Rough figures, taken from calculations and perturbed at random

{"formula": "m-HfO2", "case": "V_{Hf}-V_{O} associate", "xc": "approximate HSE06", "remark": "v_Hf(-4) may not be converged", "binding energy (positive if they attract) (Fermi level at mid-gap) [eV]": 3.3}